crystal  symmetry  method  interband ε2 (1.5 eV)
GaV$_8$  P4/mbm  ML-r²SCAN  30